Throughout this document, values are a machine-learned model's estimates of what the named functional would produce, not calculations or measurements. Some random noise has been added.

According to ML-estimated HSE06, the total association energy (energy released when the vacancy and all dopants come together, all species neutral) for a single Te3SnV defect in diamond-cubic Ge (Fd-3m) equals 7.1 eV.
Based on ML-estimated HSE06, the trapping energy (energy released when the neutral cluster binds one more neutral interstitial) for N at an interstitial site held at the dopant-decorated vacancy Sb4V in diamond cubic Si (Fd-3m) is estimated at 1.08 eV.
With the ML-estimated HSE06 functional, the binding energy (neutral pair from neutral constituents, > 0 is attractive) for Ba on Si's site next to Sc on Ge's site in zinc-blende SiGe (F-43m, an ordered alloy) works out to about 2.89 eV.
The table lists the ML-estimated HSE06 interstitial-to-cluster binding energy for the complex formed when the Ta interstitial joins a cluster of three Sb substituted next to a vacancy in Si-I (remark: all defects neutral) as 2.1 eV.
This section concerns a single BiCV defect in germanium, whose vacancy-dopant cluster binding energy (amount by which the neutral cluster lies below all its isolated neutral parts) in ML-estimated HSE06 is 2.0 eV.
Property: trapping energy (energy released when the neutral cluster binds one more neutral interstitial); system: the defect in diamond-cubic Ge made by adding the Zr interstitial to a dopant-vacancy complex of composition BiV; ML-estimated HSE06 value: 2.56 eV.
Property: association energy (energy cost of separating the pair) for neutral pair from neutral constituents; system: the complex formed by a substitutional Ag dopant and a substitutional Au dopant (Ag_Si–Au_Si) in Si; ML-estimated HSE06 value: about 0.63 eV.
At the ML-estimated HSE06 level, the pairing energy (neutral defects, positive means attraction) for S on Ge's site next to interstitial N in diamond-cubic Ge (Fd-3m) is about 1.9 eV.
For a chromium–gold defect pair (Cr(Ge)–Au(i)) in diamond-cubic germanium, we find the ML-estimated HSE06 pair binding energy (energy released on pairing) for neutral defects to be 1.1 eV.
Property: E_bind (neutral defects, isolated defects minus complex); system: a defect pair of a W-on-Si substitution and a Li-on-Ge substitution in zinc blende SiGe (F-43m, #216, an ordered alloy); ML-estimated HSE06 value: 2.36 eV.
ML-estimated HSE06 puts the interstitial detachment energy (cost of moving the added interstitial far from the cluster, all species neutral) for Cu at an interstitial site attached to a vacancy with two Si on neighbouring lattice sites in diamond-cubic Ge at 3.9 eV.
The ML-estimated HSE06 number for the interstitial trapping energy of the complex formed when an interstitial vanadium atom joins a vacancy with three P on neighbouring lattice sites in diamond cubic silicon (Fd-3m, #227) (remark: all defects neutral) is 2.8 eV.
The value we adopt for the ML-estimated HSE06 stepwise interstitial binding energy of a single B interstitial added to a cluster of two Se substituted next to a vacancy in silicon-I (remark: all defects neutral) is 3.8 eV.
With ML-estimated HSE06, the E<sub>bind</sub> (neutral defects, positive means attraction) for Re on Si's site next to interstitial Cu in diamond cubic Si (Fd-3m) is 1.92 eV.
ML-estimated HSE06 puts the binding energy (neutral pair from neutral constituents, isolated defects minus complex) for the Sc_Ge–V_Ge pair in zincblende Si0.5Ge0.5 (ordered alloy phase) at 3.3 eV.
The ML-estimated HSE06 result for the stepwise interstitial binding energy of interstitial Co added to a vacancy whose nearest neighbours include two Se in silicon (Si) (remark: all defects neutral) is 2.43 eV.
For a complex of one vacancy and one Te and two Al on adjoining lattice sites in Ge, the total association energy (energy released when the vacancy and all dopants come together, all species neutral) expected from ML-estimated HSE06 is about 4.0 eV.
Question: For Co on Ge's site next to interstitial Pt in zinc-blende SiGe (F-43m, an ordered alloy), what is the binding energy (positive if they attract) (between neutral defects) in ML-estimated HSE06? Answer: 1.8 eV.
